Estimates for ideal, clean interfaces

| crystal | functional | work per unit area to separate the interface into two free surfaces [J m-2] |
|---|---|---|
| tetragonal AgYTe₂ (001) on a NaCl-type sodium iodide (100) substrate | estimated r2SCAN+rVV10 | 0.25 |
| cubic zinc selenide (110) on a tetragonal bismuth oxyselenide (112) substrate | estimated r2SCAN+rVV10 | 0.51 |